Machine-learning estimates (not calculations)

With ML-DFT-r2SCAN, we obtain for orthorhombic GaLaN2 (space group Cmcm, No. 63) (calculated at 300 K) a lattice thermal conductivity κ_pure of isotopically pure material of 6.5 W/(m·K).
With ML-r2SCAN+rVV10, we obtain for Fm-3m zirconium dodecaboride (100) on a Pa-3 platinum diarsenide (100) substrate (remark: this method failed a lab check) a work per unit area to separate the interface into two free surfaces of 2.21 J m-2.
Calculations on a GaNi electrode on a-ZrO2 with ML-DFT-r2SCAN (remark: a learned potential made the glass) yield an unrelaxed Wad of 0.95 J m-2.
Calculations on the (010) surface of Ag2Tl2GeTe4 (space group Fmm2) with ML-r2SCAN+rVV10 yield an IP of 4.56 eV.
With ML-r2SCAN+rVV10, over all directions, we obtain for monoclinic diantimony trisulfide (Sb2S3) (space group P2_1/c, No. 14) an electron band mass of 0.77 m_0.
With ML-DFT-r2SCAN, we obtain for tetragonal In2Mn2Sr3 (space group I4/mmm, No. 139) an estimated band gap of 0.00 eV.
Calculations on tetragonal Ni2Ru2Ti3 (space group I4/mmm, No. 139) with ML-DFT-r2SCAN yield a bulk elastic modulus of 204 GPa.
Calculations on BAsO4 (space group I-4) with ML-DFT-r2SCAN yield an isotropic average of the lattice thermal conductivity tensor at room temperature without isotopic disorder (phonon Boltzmann equation, r2SCAN meta-GGA) of 45 W/(m·K).
With ML-DFT-r2SCAN, we obtain for a cubic InPa(211) slab (space group Pm-3m, No. 221) a surface energy γ of 1.17 J m-2.
With ML-r2SCAN, quasi-harmonic to first order, we obtain for cubic Co3O13Ru3Zn4 (space group P-43n, No. 218) a mean linear thermal expansion coefficient at room temperature from r2SCAN of 4.4 ppm/K.
With ML-DFT-r2SCAN, we obtain for α-Ga2O3 (0001) contacted by ZrPt3 a specific interfacial energy of 0.62 J m-2.
With ML-DFT-HSE06, we obtain for Ag2ZnO2 (space group P21/c) a static εr of 10.3.